| Formula | Symmetry | Case | Theory | Remark | Result |
|---|---|---|---|---|---|
| CdSrSe2 | Pmn21, No. 31 | - | ML-r2SCAN and r2SCAN+rVV10 | - | electronic permittivity 5.55 |
| Sb(0001) coating on PdSi(111) (MnP structure) | - | - | ML-r2SCAN+rVV10 | this method failed a lab check | work of separation 1.00 J/m² |
| RaIr2As2 | P3221, No. 154 | - | ML-r²SCAN | - | predicted band gap 0.14 eV |
| NaAlS2 | P3m1, No. 156 | - | ML-r²SCAN | - | shear modulus 27.3 GPa |
| bilayer of CoNiTe4 | - | - | ML-r2SCAN+rVV10 | this method failed a lab check | work of separation 0.713 J/m² |
| RbNbSe3 | Cmc21, No. 36 | - | ML-r2SCAN+rVV10 | - | predicted band gap 0.06 eV |
| Ti2MnCrIr4 | P4/nbm, No. 125 | - | ML-r²SCAN | - | predicted band gap 0.00 eV |
| elemental manganese | P63/mmc, No. 194 | dilute Ga dopant | ML-r²SCAN | - | heat of solution from its element -0.63 eV |
| RaBi2Te4(110) surface | Cmc21, No. 36 | - | ML-r2SCAN+U | - | ionization potential 5.06 eV |
| elemental iron | Im-3m, No. 229 | Fe vacancy hopping, path: the easiest | ML-r2SCAN on a learned potential's paths | - | migration barrier 0.64 eV |
| SrCuScSe2S | Cmcm, No. 63 | F replacing Se (F_Se), in the growth that favours it most | ML-r2SCAN with HSE06 band edges | further charges may be stable | formation energy with Fermi level in mid gap 1.50 eV |
| amorphous Sn44Ni39Mg12Ga5 oxide | - | - | ML-r²SCAN | a learned potential made the glass | static dielectric constant 13.7 |
| amorphous Y43Si42Al15 oxide | - | - | ML-r²SCAN | a learned potential made the glass | predicted gap with tail states 4.61 eV |
| barium iridium trioxide(021) surface | C2/c, No. 15 | - | ML-r²SCAN | - | adsorption energy of O by r2SCAN 0.84 eV |
| Ca2CrVO7 | Cm, No. 8 | neutral missing Ca atom (Va_Ca), Ca-rich | ML-r2SCAN+U | - | formation energy 7.49 eV |
| HfTeMo4O10 | P21/m, No. 11 | - | ML-r2SCAN+U | - | formation energy -2.14 eV per atom |
| R-3 MgPdF6(01-12) on F-43m BN(110) | - | - | ML-r2SCAN+rVV10 with HSE06 band edges | - | valence offset (film less substrate) -2.44 eV |
| Ag2P5 | P4/mcc, No. 124 | - | ML-HSE06 | - | predicted band gap 0.75 eV |
| single-layer GeS/CoSi2(111) interface | - | - | ML-r2SCAN+rVV10 | - | unrelaxed work of separation 1.18 J/m² |
| Fm-3m Pt(111) on P6/mmm Li3N(10-10) | - | - | ML-r2SCAN+rVV10 with HSE06 band edges | this method failed a lab check | electron barrier 0.85 eV |
| AgZn in contact with O-terminated diamond(001) | - | - | ML-r²SCAN | - | interface energy -1.95 J/m² |
| Cd3Te2Se | Cc, No. 9 | native Se interstitial (Se_i) | ML-r2SCAN+rVV10 with HSE06 band edges | further charges may be stable | transition level above valence band (0/-1) 1.46 eV |
| Ga7AlSb8 | F-43m, No. 216 | vanadium replacing Ga, in the growth that favours it most | ML-r2SCAN+rVV10 with HSE06 band edges | further charges may be stable | formation energy with Fermi level in mid gap 1.39 eV |
| bilayer of VGa4O4F(H2O)2 | - | - | ML-r2SCAN+rVV10 | this method failed a lab check | work of separation 0.574 J/m² |